Surrogate-model predictions

compound, theory, remark, interfacial work of separation [J/m2]
arsenic(0001) [R3̄m]/zinc sulfide (0001)A [P6₃mc], ML-predicted r2SCAN+rVV10, this method failed a lab check: work of separation, 0.3
potassium phosphide (101̄0) [P6₃/mmc]/lanthanum yttrium oxide (110) [Pnma], ML-predicted r2SCAN+rVV10, -, 1.02
PdCu₃(100) [Pm3̄m]/Sr₃SnO(100) [Pm3̄m], ML-predicted r2SCAN+rVV10, -, 2.15
RbHoS₂(112̄0) [R3̄m]/aluminum phosphide (110) [F4̄3m], ML-predicted r2SCAN+rVV10, -, 0.74
hafnium carbide (100) [Fm3̄m]/NbRh₃(100) [Pm3̄m], ML-predicted r2SCAN+rVV10, -, 3.38
Fd-3m ZnGa2O4(100) on Pnma BiCuS2(001), ML-predicted r2SCAN+rVV10, -, 1.17
R3m NiS(10-11) on I4/mmm WSi2(001), ML-predicted r2SCAN+rVV10, -, 2.17
P63/mmc V2AlC(0001) on Fd-3m C(100), ML-predicted r2SCAN+rVV10, this method failed a lab check: work of separation, 5.64
zinc telluride (110) [F4̄3m]/indium phosphide (100) [F4̄3m], ML-predicted r2SCAN+rVV10, -, 0.68
I4/mmm Sm2O2Te(101) on I4/mmm Bi2O2Se(101), ML-predicted r2SCAN+rVV10, -, 1.5
ZrMo₂(111) [Fd3̄m]/cesium azide (110) [I4/mcm], ML-predicted r2SCAN+rVV10, this method failed a lab check: work of separation, 0.95
magnesium(101̄1) [P6₃/mmc]/platinum digermanide (010) [Pnnm], ML-predicted r2SCAN+rVV10, -, 1.9
YbIn(100) [Pm3̄m]/Na₃OCl(110) [Pm3̄m], ML-predicted r2SCAN+rVV10, this method failed a lab check: work of separation, 0.94
Pm-3m TbZn(110) on Pm-3m ScRh3(100), ML-predicted r2SCAN+rVV10, -, 4.12
bismuth indate (110) [Pna2₁]/lithium fluoride (100) [Fm3̄m], ML-predicted r2SCAN+rVV10, -, 0.33
lithium(111) [Im3̄m]/CaTi₂O₄(001) [Cmcm], ML-predicted r2SCAN+rVV10, -, 1.42
film of hafnium(0001) on hafnium carbide (001) (rock salt type), ML-predicted r2SCAN+rVV10, "this method has passed no lab check, and failed one on pairs that react", 3.13
iridium triphosphide (100) [Im3̄]/germanium(100) [Fd3̄m], ML-predicted r2SCAN+rVV10, -, 1.99
hafnium disilicide (010) [Cmcm]/TiAlN₂(001) [P4/mmm] [rock salt (100)], ML-predicted r2SCAN+rVV10, -, 2.49
lithium antimonide (110) [Fm3̄m]/Na₂PtO₂(001) [Immm], ML-predicted r2SCAN+rVV10, -, 1.14
cesium peroxide (010) [Immm]/CaO₂H₂(0001) [P3̄m1], ML-predicted r2SCAN+rVV10, -, 0.35
titanium monoboride (001) [Pnma]/barium oxide (100) [Fm3̄m], ML-predicted r2SCAN+rVV10, this method failed a lab check: work of separation, 1.54
Ti₂InN(0001) [P6₃/mmc]/cobalt(100) [Fm3̄m], ML-predicted r2SCAN+rVV10, -, 5.32
R-3m LiPb(01-12) on R3m NiS(02-21), ML-predicted r2SCAN+rVV10, -, 1.35
nickel monosilicide (111) [Pnma]/silicon(111) [Fd3̄m], ML-predicted r2SCAN+rVV10, this method failed a lab check: work of separation, 3.06
YCo₅(112̄1) [P6/mmm]/potassium bismuth sulfide (101̄4) [R3̄m], ML-predicted r2SCAN+rVV10, this method failed a lab check: work of separation, 2.21
beryllium(101̄1) [P6₃/mmc]/gallium oxide (100) [C2/m], ML-predicted r2SCAN+rVV10, this method failed a lab check: work of separation, 0.95
barium sulfide (100) [Fm3̄m]/copper indium telluride (110) [I4̄2d], ML-predicted r2SCAN+rVV10, -, 0.4
silver subfluoride (101̄0) [P3̄m1]/Co₂FeAl(111) [Fm3̄m], ML-predicted r2SCAN+rVV10, -, 2.29
Pm-3m ThTe(111) on I4/mmm K2MgH4(001), ML-predicted r2SCAN+rVV10, this method failed a lab check: work of separation, 0.48
PtSb(101̄0) [P6₃/mmc]/tin(110) [I4₁/amd], ML-predicted r2SCAN+rVV10, -, 1.29
LiPd(0001) [P6̄m2]/rubidium tetrafluoroaluminate (100) [P4/mbm], ML-predicted r2SCAN+rVV10, this method failed a lab check: work of separation, 0.7